# Approximate values from a learned model for materials that may not exist (not first-principles results)

Calculations on Ca3Te2Se (space group P63/mmc) with ML-r²SCAN+rVV10 (remark: without LO-TO splitting) yield a highest Γ-point phonon frequency of 241 cm-1.